Surrogate-model predictions

* HfZrO4 (Pc), Re migration by the interstitial mechanism, ordered ferroelectric, charge +3: estimated r2SCAN energy barrier for diffusion (excluding formation) 2.43 eV
* diamond cubic Si (Fd-3m), Cr atom at an interstitial site beside a Te_Si substitution: surrogate HSE06 pair binding energy at total charge 0 0.75 eV
* 4H-SiC (P63mc), Lu on the C sublattice as a nearest neighbour of one Co atom in an interstitial position: ML-estimated HSE06 E_B (neutral) 1.85 eV
* YOF (R-3m), Nb migration by the interstitial mechanism, rhombohedral, charge +5: ML-estimated HSE06 migration barrier 2.59 eV
* CuAu-I ordered InGaAs2, substitutional rhenium on the gallium sublattice next to a chlorine atom at an interstitial site, an ordered alloy: ML-predicted HSE06 binding energy (attraction positive) for Re_Ga(0) + Cl_i(+1) → Re_Ga–Cl_i(+1) 0.84 eV
* monoclinic HfO2, +4 state of W_int: ML-estimated r2SCAN kinetic barrier to long-range diffusion 2.59 eV
* ZrO2 (P21/c), +2 state of Fe in interstitial configuration, monoclinic: ML-estimated r2SCAN migration barrier 3.03 eV
* cubic ZnSe, Ni interstitial and an extra Co atom between lattice sites side by side: ML-predicted HSE06 binding energy (positive if they attract) (Co_i(0) + Ni_i(0) → Co_i–Ni_i(0)) 0.27 eV
* hexagonal La2O3 (P-3m1), Li on the La site next to Li substituting for La: surrogate HSE06 binding energy when E_F lies at the conduction band's bottom -0.29 eV
* alpha-quartz SiO2 (P3221), interstitial Li beside F substituting for O: ML-HSE06 (remark: shallow levels aren't counted) +2/0 level, VBM-referenced 3.75 eV
* α-Al2O3, single Cl interstitial with C at an interstitial site as its nearest neighbour: surrogate HSE06 binding energy (positive if they attract) (C_i(+2) + Cl_i(+1) → C_i–Cl_i(+3)) 0.7 eV
* rhombohedral LaAlO3, Cr interstitial [+6]: estimated HSE06 migration barrier 3.07 eV